Note: every value here is a machine-learned estimate of the named method's result; none was calculated or measured. Some random noise has been added.

Going by ML-estimated HSE06, the complex binding energy (sum of the two neutral formation energies minus that of the neutral pair) for a defect pair in SiGe, ordered as zinc blende (the real alloy is random) with Sb substituting for Ge next to one W atom in an interstitial position should be 0.3 eV.
Result for Nb at an interstitial site and the N_i defect in adjacent positions in the silicon lattice (remark: all defects neutral), ML-estimated HSE06 level, defect-pair binding energy: 2.0 eV.
Estimated binding energy (separated minus paired, all defects neutral) for Sb substituting for Si and one vanadium atom in place of a host Si atom in adjacent positions in the Si lattice (ML-estimated HSE06): about 0.99 eV.
For a single As atom replacing Ge and a single N atom replacing Si in adjacent positions in the SiGe lattice, we find the ML-estimated HSE06 association energy (energy released on pairing, with all species neutral) to be 1.37 eV.
Modelling an extra Fe atom between lattice sites trapped by the As3V complex in silicon with ML-estimated HSE06, one finds that the trapping energy (energy released when the neutral cluster binds one more neutral interstitial) is 2.4 eV.
The pairwise binding energy that ML-estimated HSE06 assigns to Ge (Fd-3m) containing one vanadium atom in place of a host Ge atom and Se occupying one Ge site as nearest neighbours (remark: all defects neutral) is 1.4 eV.
We consider B on a host lattice site as a nearest neighbour of Nb at a site normally held by Ge in Ge (Fd-3m), for which the ML-estimated HSE06 complex binding energy (sum of the two neutral formation energies minus that of the neutral pair) is 1.1 eV.
The table lists the ML-estimated HSE06 binding energy (cost of moving the two defects far apart, all species neutral) for a single H atom replacing Si and the N_i defect side by side in SiGe, ordered as zinc blende (the real alloy is random) as about 2.5 eV.
For a defect pair in silicon with substitutional Sr on the Si site next to substitutional Y on the Si site, ML-estimated HSE06 gives the binding energy (separated minus paired, all defects neutral) as about 2.5 eV.
When substitutional S on the Ge site in the first coordination shell of the Ag interstitial in germanium (remark: all defects neutral) is treated with ML-estimated HSE06, the pair binding energy is 1.12 eV.
